{"formula": "Na2Pb3US6", "sg": "C2/m", "case": "neutral U vacancy, U-rich", "xc": "ML-r2SCAN+rVV10", "defect formation energy [eV]": 6.31}
{"formula": "Nb₃MnZn₂C", "sg": "No. 227", "case": "V_Mn× defect, Mn-rich", "xc": "ML-r2SCAN", "defect formation energy [eV]": 1.80}
{"formula": "DyZnIn", "sg": "P63/mmc", "case": "neutral Dy vacancy, Dy-rich", "xc": "ML-r2SCAN", "defect formation energy [eV]": 2.80}
{"formula": "SrMn₃O₄", "sg": "No. 15", "case": "V_O× defect, O-rich", "xc": "ML-r2SCAN+U", "defect formation energy [eV]": 5.01}